Learned estimates of DFT results for real and hypothetical materials.

Q: What does ML-r2SCAN meta-GGA give for amorphous SiO2/HfO2 with an oxide layer of 50% Pb and 50% Ge (remark: a learned potential made the glass; this method failed a lab check; the HfO2 is largely crystalline)?
A: The threshold voltage shift is -0.61 V.

Task: estimate the ML-r2SCAN meta-GGA result for an amorphous SiO$_{2}$/HfO$_{2}$ gate stack with 3.6×10¹⁴ cations/cm² in its 50% Li–50% Ti oxide dipole layer (remark: a learned potential made the glass; this method failed a lab check; the HfO2 is largely crystalline).
Answer: threshold voltage shift -0.63 V

Q: What does ML-r2SCAN meta-GGA give for the amorphous SiO$_{2}$/HfO$_{2}$ interface with 3.6×10¹⁴ bismuth atoms per cm² added as an oxide layer (remark: a learned potential made the glass; this method failed a lab check; the HfO2 is largely crystalline)?
A: The threshold voltage shift is -0.72 V.

Q: What does ML-r2SCAN meta-GGA give for the a-SiO$_{2}$/a-HfO$_{2}$ interface with RbO_x interlayer (remark: a learned potential made the glass; this method failed a lab check; the HfO2 is largely crystalline)?
A: The threshold voltage shift is -2.19 V.

Q: What does ML-r2SCAN meta-GGA give for a-SiO$_{2}$/(B,Ba)O$_{x}$/a-HfO$_{2}$ (B:Ba = 75:25 in the interlayer) (remark: a learned potential made the glass; this method failed a lab check; the HfO2 is largely crystalline)?
A: The threshold voltage shift is -0.68 V.

Task: estimate the ML-r2SCAN meta-GGA result for a-SiO$_{2}$/(Al,Ge)O$_{x}$/a-HfO$_{2}$ (Al:Ge = 50:50 in the interlayer) (remark: a learned potential made the glass; this method failed a lab check; the HfO2 is largely crystalline).
Answer: threshold voltage shift 0.12 V

Task: estimate the ML-r2SCAN meta-GGA result for a-SiO$_{2}$/(Dy,Y)O$_{x}$/a-HfO$_{2}$ (Dy:Y = 50:50 in the interlayer) (remark: a learned potential made the glass; this method failed a lab check; the HfO2 is largely crystalline).
Answer: threshold voltage shift -0.39 V

Q: What does ML-r2SCAN meta-GGA give for a-SiO$_{2}$/(La,Ra)O$_{x}$/a-HfO$_{2}$ (La:Ra = 50:50 in the interlayer) (remark: a learned potential made the glass; this method failed a lab check; the HfO2 is largely crystalline)?
A: The threshold voltage shift is -0.92 V.

Q: What does ML-r2SCAN meta-GGA give for a-SiO$_{2}$/(Be,Ga)O$_{x}$/a-HfO$_{2}$ (Be:Ga = 75:25 in the interlayer) (remark: a learned potential made the glass; this method failed a lab check; the HfO2 is largely crystalline)?
A: The threshold voltage shift is 0.14 V.

Q: What does ML-r2SCAN meta-GGA give for the a-SiO$_{2}$/a-HfO$_{2}$ interface with YO_x interlayer (remark: a learned potential made the glass; this method failed a lab check; the HfO2 is largely crystalline)?
A: The threshold voltage shift is -0.39 V.

Task: estimate the ML-r2SCAN meta-GGA result for a-SiO$_{2}$/(Ti,Nd)O$_{x}$/a-HfO$_{2}$ (Ti:Nd = 75:25 in the interlayer) (remark: a learned potential made the glass; this method failed a lab check; the HfO2 is largely crystalline).
Answer: threshold voltage shift -0.19 V

Task: estimate the ML-r2SCAN meta-GGA result for a-SiO$_{2}$/(Ac,V)O$_{x}$/a-HfO$_{2}$ (Ac:V = 50:50 in the interlayer) (remark: a learned potential made the glass; this method failed a lab check; the HfO2 is largely crystalline).
Answer: threshold voltage shift -0.41 V

Q: What does ML-r2SCAN meta-GGA give for amorphous SiO2/HfO2 with an oxide layer of 50% Ti and 50% Te (remark: a learned potential made the glass; this method failed a lab check; the HfO2 is largely crystalline)?
A: The threshold voltage shift is -0.58 V.

Q: What does ML-r2SCAN meta-GGA give for a-SiO$_{2}$/(Ba,Rb)O$_{x}$/a-HfO$_{2}$ (Ba:Rb = 50:50 in the interlayer) (remark: a learned potential made the glass; this method failed a lab check; the HfO2 is largely crystalline)?
A: The threshold voltage shift is -1.80 V.

Q: What does ML-r2SCAN meta-GGA give for amorphous SiO2/HfO2 with an oxide layer of 50% Nb and 50% P (remark: a learned potential made the glass; this method failed a lab check; the HfO2 is largely crystalline)?
A: The threshold voltage shift is -0.38 V.

Q: What does ML-r2SCAN meta-GGA give for a-SiO$_{2}$/(Ca,Nd)O$_{x}$/a-HfO$_{2}$ (Ca:Nd = 75:25 in the interlayer) (remark: a learned potential made the glass; this method failed a lab check; the HfO2 is largely crystalline)?
A: The threshold voltage shift is -0.81 V.

Task: estimate the ML-r2SCAN meta-GGA result for a-SiO$_{2}$/(Lu,La)O$_{x}$/a-HfO$_{2}$ (Lu:La = 50:50 in the interlayer) (remark: a learned potential made the glass; this method failed a lab check; the HfO2 is largely crystalline).
Answer: threshold voltage shift -0.45 V

Task: estimate the ML-r2SCAN meta-GGA result for the amorphous SiO$_{2}$/HfO$_{2}$ interface with 3.6×10¹⁴ germanium atoms per cm² added as an oxide layer (remark: a learned potential made the glass; this method failed a lab check; the HfO2 is largely crystalline).
Answer: threshold voltage shift -0.06 V

Task: estimate the ML-r2SCAN meta-GGA result for amorphous SiO2/HfO2 with an oxide layer of 75% Ge and 25% Sc (remark: a learned potential made the glass; this method failed a lab check; the HfO2 is largely crystalline).
Answer: threshold voltage shift -0.07 V

Task: estimate the ML-r2SCAN meta-GGA result for a-SiO$_{2}$/(Mo,Bi)O$_{x}$/a-HfO$_{2}$ (Mo:Bi = 50:50 in the interlayer) (remark: a learned potential made the glass; this method failed a lab check; the HfO2 is largely crystalline).
Answer: threshold voltage shift -0.49 V

Task: estimate the ML-r2SCAN meta-GGA result for amorphous SiO2/HfO2 with an oxide layer of 75% Nb and 25% Ac (remark: a learned potential made the glass; this method failed a lab check; the HfO2 is largely crystalline).
Answer: threshold voltage shift -0.29 V

Q: What does ML-r2SCAN meta-GGA give for a-SiO$_{2}$/(Ti,Cd)O$_{x}$/a-HfO$_{2}$ (Ti:Cd = 75:25 in the interlayer) (remark: a learned potential made the glass; this method failed a lab check; the HfO2 is largely crystalline)?
A: The threshold voltage shift is -0.22 V.

Task: estimate the ML-r2SCAN meta-GGA result for the amorphous SiO$_{2}$/HfO$_{2}$ interface with 3.6×10¹⁴ aluminum atoms per cm² added as an oxide layer (remark: a learned potential made the glass; this method failed a lab check; the HfO2 is largely crystalline).
Answer: threshold voltage shift 0.20 V

Q: What does ML-r2SCAN meta-GGA give for a-SiO$_{2}$/(Li,Sn)O$_{x}$/a-HfO$_{2}$ (Li:Sn = 50:50 in the interlayer) (remark: a learned potential made the glass; this method failed a lab check; the HfO2 is largely crystalline)?
A: The threshold voltage shift is -0.47 V.

Q: What does ML-r2SCAN meta-GGA give for a-SiO$_{2}$/(Pm,Ga)O$_{x}$/a-HfO$_{2}$ (Pm:Ga = 75:25 in the interlayer) (remark: a learned potential made the glass; this method failed a lab check; the HfO2 is largely crystalline)?
A: The threshold voltage shift is -0.44 V.

Task: estimate the ML-r2SCAN meta-GGA result for amorphous SiO2/HfO2 with an oxide layer of 75% Ta and 25% Tb (remark: a learned potential made the glass; this method failed a lab check; the HfO2 is largely crystalline).
Answer: threshold voltage shift -0.16 V

Task: estimate the ML-r2SCAN meta-GGA result for a-SiO$_{2}$/(Ra,Te)O$_{x}$/a-HfO$_{2}$ (Ra:Te = 75:25 in the interlayer) (remark: a learned potential made the glass; this method failed a lab check; the HfO2 is largely crystalline).
Answer: threshold voltage shift -1.17 V

Q: What does ML-r2SCAN meta-GGA give for a-SiO$_{2}$/(Ra,Dy)O$_{x}$/a-HfO$_{2}$ (Ra:Dy = 75:25 in the interlayer) (remark: a learned potential made the glass; this method failed a lab check; the HfO2 is largely crystalline)?
A: The threshold voltage shift is -0.94 V.

Task: estimate the ML-r2SCAN meta-GGA result for amorphous SiO2/HfO2 with an oxide layer of 50% Hg and 50% Zr (remark: a learned potential made the glass; this method failed a lab check; the HfO2 is largely crystalline).
Answer: threshold voltage shift -0.56 V

Task: estimate the ML-r2SCAN meta-GGA result for a-SiO$_{2}$/(P,Pr)O$_{x}$/a-HfO$_{2}$ (P:Pr = 75:25 in the interlayer) (remark: a learned potential made the glass; this method failed a lab check; the HfO2 is largely crystalline).
Answer: threshold voltage shift -0.51 V

Q: What does ML-r2SCAN meta-GGA give for an amorphous SiO$_{2}$/HfO$_{2}$ gate stack with 3.6×10¹⁴ cations/cm² in its 50% Ba–50% U oxide dipole layer (remark: a learned potential made the glass; this method failed a lab check; the HfO2 is largely crystalline)?
A: The threshold voltage shift is -0.60 V.

Q: What does ML-r2SCAN meta-GGA give for a-SiO$_{2}$/(Ga,Zr)O$_{x}$/a-HfO$_{2}$ (Ga:Zr = 75:25 in the interlayer) (remark: a learned potential made the glass; this method failed a lab check; the HfO2 is largely crystalline)?
A: The threshold voltage shift is 0.08 V.